Values estimated by a neural network for possibly hypothetical materials (not calculations)

compound	symmetry	method	remark	result
GaMgCuSe3	Cc	ML-r²SCAN	-	estimated band gap 0.84 eV
a-In0.38Ge0.34S0.28	-	ML-r²SCAN+rVV10	a learned potential made the glass	energy of formation from the elements -0.23 eV per atom
ML BiOCl/Tl(0001)	-	ML-r²SCAN+rVV10 with HSE06 band edges	this method failed a lab check	electron injection barrier -0.42 eV
Cd6GeO8	Fm-3m	ML-r²SCAN	-	hole effective mass m_h* 1.24 mₑ